Estimated by a model fitted to DFT

## 4H-SiC, Au$_{C}$-Ge$_{Si}$
ML-predicted hybrid DFT (HSE06) results
binding energy (positive if they attract) (Au_C(0) + Ge_Si(0) → Au_C–Ge_Si(0)): 0.21 eV